Task: estimate the ML-r2SCAN+rVV10 result for CdLaSbTe (space group R3m).
Answer: mean electron effective mass 0.46 electron masses

Q: What does ML-r2SCAN meta-GGA give for strontium technetium plutonium nitride (Sr2TcPuN4) (space group No. 10)?
A: The estimated band gap is 0.00 eV.

Q: What does ML-r2SCAN with HSE06's shift give for a-P12S44Te44 (remark: a learned potential made the glass; this method failed a lab check)?
A: The estimated Tauc gap is 0.82 eV.

Task: estimate the ML-r2SCAN with HSE06 band edges result for Co incorporated on the O sublattice in Al4SiO8 (space group No. 12) (remark: further charges may be stable).
Answer: transition level above valence band (0/-1) 4.60 eV

Q: What does ML-r2SCAN meta-GGA give for a dilute Ge solute in Al (space group Fm-3m)?
A: The heat of solution from its element is 0.68 eV.

Task: estimate the ML-r2SCAN+rVV10 result for amorphous 81.9HfO2-14.5GeO2-3.6Y2O3 (mol%) (remark: a learned potential made the glass).
Answer: Young's modulus 136 GPa

Task: estimate the ML model of a dielectric-dependent hybrid+SOC result for KTaO3/KNbxSb1−xO3 (x = 0.5) on a (001) LSAT substrate (remark: this method failed a lab check).
Answer: electron barrier from the first layer into the second 0.86 eV

Task: estimate the ML-r2SCAN+U result for K4NaGaV4O14 (space group P-4).
Answer: shear modulus 15.3 GPa

Q: What does ML-r2SCAN meta-GGA give for a neutral Zn vacancy in ZnCrO4 (space group P2/c) (Zn-rich)?
A: The formation energy is 5.79 eV.

Task: estimate the ML-r2SCAN and HSE06 result for lithium bismuth oxide (Li3BiO4) (space group No. 62).
Answer: electronic permittivity 3.48

Q: What does ML-r2SCAN meta-GGA give for Y2AlTeSeBr5 (space group No. 5)?
A: The mean electron effective mass is 1.47 electron masses.

Q: What does ML-r2SCAN+D3 give for a-Ge21As34S29Te16 (remark: a learned potential made the glass)?
A: The formation energy is -0.03 eV/atom.

Task: estimate the ML-r2SCAN+rVV10 result for the (11-20) surface of GeBr3 (space group R-3).
Answer: surface energy 0.11 J/m²

Q: What does ML-RPBE give for the (001) face of Ni3ON2 (space group No. 71)?
A: The adsorption energy of O by RPBE is 1.71 eV.

Q: What does ML-r2SCAN meta-GGA give for CaY2In3 (space group P2/m)?
A: The plasma frequency is 3.47 eV.

Task: estimate the ML-r2SCAN+rVV10 result for Cs4Sc6Se7S6 (space group No. 5).
Answer: mean electron effective mass 0.94 electron masses

Q: What does ML-r2SCAN with HSE06's shift give for amorphous 75TeO2-25La2O3 (mol%) (remark: a learned potential made the glass; this method failed a lab check)?
A: The estimated Tauc gap is 3.80 eV.

Q: What does ML-r2SCAN with HSE06's shift give for a-Si0.55Ca0.2B0.15Y0.1O0.855N0.547 (remark: a learned potential made the glass; this method failed a lab check)?
A: The estimated Tauc gap is 4.98 eV.

Q: What does ML-HSE06 hybrid DFT give for Bi4PtTe2Sb (space group No. 10)?
A: The estimated band gap is 0.00 eV.

Q: What does ML-r2SCAN meta-GGA give for amorphous 89.5SiO2-10.5Sc2O3 (mol%) (remark: a learned potential made the glass)?
A: The estimated gap with tail states is 4.50 eV.

Task: estimate the ML-r2SCAN meta-GGA result for tungsten silicide (WSi) (space group No. 62).
Answer: bulk modulus 244 GPa

Task: estimate the ML-r2SCAN meta-GGA result for the a-HfO2–Tl3Sr interface (remark: a learned potential made the glass; this method failed a lab check).
Answer: effective work function 3.38 eV

Q: What does ML-r2SCAN meta-GGA give for Zr2Al2Ga2AgAu (space group No. 62)?
A: The plasma frequency is 3.39 eV.

Q: What does ML-r2SCAN+rVV10 give for amorphous Si33.6Zr3.7O38.9N23.8 (remark: a learned potential made the glass)?
A: The Young's modulus is 131 GPa.